# Approximate values from a learned model for materials that may not exist (not calculations)

1. PbLa4SnS8 in I-4, Pb vacancy: ML-r2SCAN with HSE06 band edges (remark: further charges may be stable) acceptor level (0/1−) above Ev 0.3 eV